Estimated by a model fitted to DFT

ML-r2SCAN+rVV10 predicts that Rh(111) on LaGaO3(010) (orthorhombic perovskite structure) (remark: this method failed a lab check: a work of adhesion's change between two substrates) has a work of separation of 2.1 J/m².

ML-r2SCAN+rVV10 gives the rubidium hexachloroplumbate (110)/SrZrN2(10-14) interface a work of separation of 1.07 J/m².

ML-r2SCAN+rVV10 predicts that the magnesium(10-10)/PtSn(10-10) interface has a work of separation of 1.99 J/m².

ML-r2SCAN+rVV10 gives the fcc cobalt(110)/potassium oxide (110) interface (remark: this method failed a lab check: work of separation) a work of separation of 1.49 J/m².

ML-r2SCAN+rVV10 predicts that a film of gallium(010) on Sc-terminated aluminium diboride-type scandium diboride (11−21) (remark: this method has passed no lab check, and failed one on pairs that react) has a work of separation of 2.48 J/m².

ML-r2SCAN+rVV10 gives the YNiSb(110)/germanium selenide (100) interface a work of separation of 1.11 J/m².

ML-r2SCAN+rVV10 gives the yttrium dihydride (111)/Cu3VS4(110) interface (remark: this method failed a lab check: work of separation) a work of separation of 1.11 J/m².

ML-r2SCAN+rVV10 gives the cobalt aluminide (111)/chromium tetraboride (001) interface a work of separation of 4.39 J/m².

ML-r2SCAN+rVV10 predicts that the zinc(0001)/Ba3P2O8(0001) interface (remark: this method failed a lab check: work of separation) has a work of separation of 0.34 J/m².

ML-r2SCAN+rVV10 gives the Ir2Si(010)/copper tantalum selenide (100) interface (remark: this method failed a lab check: work of separation) a work of separation of 1.32 J/m².

ML-r2SCAN+rVV10 predicts that the CoGa(110)/barium hexafluorogermanate (11-20) interface (remark: this method failed a lab check: work of separation) has a work of separation of 0.4 J/m².

ML-r2SCAN+rVV10 predicts that the Ti3B4(001)/Nb3B2(110) interface has a work of separation of 4.23 J/m².

ML-r2SCAN+rVV10 predicts that In(101) on ReB2(11−20) (rhenium diboride structure) (remark: this method has passed no lab check, and failed one on pairs that react) has a work of separation of 2.57 J/m².

ML-r2SCAN+rVV10 gives the hexagonal boron nitride (0001)/YNiSb(110) interface a work of separation of 0.42 J/m².

ML-r2SCAN+rVV10 gives the hexagonal niobium nitride (10-11)/niobium arsenide (103) interface a work of separation of 2.91 J/m².

ML-r2SCAN+rVV10 predicts that Pm-3m TaIr3(100) on Fd-3m HfW2(100) has a work of separation of 6.31 J/m².